Estimates only: a machine-learned model predicted what each named method would give, and no value below is a calculation or measurement. Some random noise has been added.

The ML-estimated HSE06 result for the binding energy of the added interstitial of the complex formed when the carbon interstitial joins a vacancy whose nearest neighbours include three Te in Si (remark: all defects neutral) is 0.94 eV.
Modelling a single fluorine interstitial attached to a single BV defect in silicon-I with ML-estimated HSE06, one finds that the neutral-interstitial binding energy is 3.02 eV.
Applied to Cu on Ge's site next to F on Ge's site in diamond-cubic Ge (Fd-3m), ML-estimated HSE06 gives the Eb for neutral defects (isolated defects minus complex) as about 1.3 eV.
The ML-estimated HSE06 complex binding energy (neutral pair from neutral constituents, > 0 is attractive) for Cu$_\text{i}$-N$_\text{i}$ in Si is 1.72 eV.
The entry for Ta on Ge's site next to interstitial Na in zinc-blende SiGe (F-43m, an ordered alloy) records the ML-estimated HSE06 binding energy for neutral defects (positive = bound) as 0.6 eV.
When the defect in diamond-cubic germanium (Fd-3m, #227) made by adding an interstitial chlorine atom to a vacancy with three S on neighbouring lattice sites is treated with ML-estimated HSE06, the interstitial detachment energy (cost of moving the added interstitial far from the cluster, all species neutral) is 3.18 eV.
At the ML-estimated HSE06 level, the Eb (energy released on pairing) for neutral pair from neutral constituents for the Pt_Si–W_Si complex in diamond cubic Si is about 1.32 eV.
